# ML estimates

ML-r2SCAN meta-GGA predicts that TbCoPt6 (P4/mmm) has a (ρλ)_max (worst transport axis) of 14 ×10⁻¹⁶ Ω m².